Rough figures, taken from calculations and perturbed at random

Formula  Symmetry  Case  Functional  Remark  Result
HfSiO4  I41/amd, tetragonal  vacant Hf site complexed with an interstitial H atom (Va_Hf–H_i)  approximate HSE06  the host may rearrange around v_Hf–H_i(+2); the host may rearrange around v_Hf(+1)  binding energy of the complex (Va_Hf^{+} + H_i^{+} → (Va_Hf–H_i)^{2+}, isolated defects minus complex) 1.53 eV
α-GaN  -  Zn-for-Ga substitution complexed with an interstitial Li atom (Zn_Ga–Li_i)  approximate HSE06  -  binding energy of the complex (Zn_Ga^{-} + Li_i^{+} → (Zn_Ga–Li_i)^{0}, isolated defects minus complex) 0.24 eV
diamond-cubic Ge  Fd-3m  Bi on Ge's site next to S on Ge's site  approximate HSE06  -  binding energy of the complex (n-type limit, E_F = E_c, isolated defects minus complex) 1.28 eV
diamond cubic Si  Fd-3m  N on Si's site next to interstitial Ni  approximate HSE06  -  binding energy of the complex (p-type limit, E_F = E_v, isolated defects minus complex) 0.29 eV
cubic Y2O3  Ia-3, cubic  Ge-for-Y substitution complexed with an interstitial H atom (Ge_Y–H_i)  approximate HSE06  -  binding energy of the complex (Ge_Y^{-} + H_i^{-} → (Ge_Y–H_i)^{2-}, isolated defects minus complex) -0.27 eV
ordered Hf0.5Zr0.5O2  Pc, monoclinic  Mg-for-Hf substitution complexed with a N-for-O substitution (Mg_Hf–N_O), ordered mixed crystal  approximate HSE06  -  binding energy of the complex (Mg_Hf^{2-} + N_O^{+} → (Mg_Hf–N_O)^{-}, isolated defects minus complex) 0.65 eV
monoclinic HfO2  P21/c  Lu on Hf's site next to a vacancy of O  approximate HSE06  -  binding energy of the complex (Lu_Hf^{-} + Va_O^{0} → (Lu_Hf–Va_O)^{-}, isolated defects minus complex) 0.21 eV
α-Al2O3  R-3c  F on O's site next to a vacancy of O  approximate HSE06  -  binding energy of the complex (F_O^{-} + Va_O^{0} → (F_O–Va_O)^{-}, isolated defects minus complex) 1.6 eV
2H-MoS2  -  N-for-S substitution complexed with a Se-for-S substitution (N_S–Se_S)  approximate HSE06  -  binding energy of the complex (neutral pair from neutral constituents, isolated defects minus complex) -0.01 eV
zinc-blende InP  F-43m, cubic  P-on-In antisite complexed with a S-for-P substitution (P_In–S_P)  approximate HSE06  -  binding energy of the complex (P_In^{0} + S_P^{+} → (P_In–S_P)^{+}, isolated defects minus complex) 0.56 eV
m-ZrO2  -  Mg-for-Zr substitution complexed with a N-for-O substitution (Mg_Zr–N_O)  approximate HSE06  the host may rearrange around N_O(+3)  binding energy of the complex (Mg_Zr^{2-} + N_O^{3+} → (Mg_Zr–N_O)^{+}, isolated defects minus complex) 2.38 eV
4H-SiC  P63mc  Ga on Si's site next to interstitial O  approximate HSE06  -  binding energy of the complex (E_F = E_v + E_g/2, isolated defects minus complex) -0.17 eV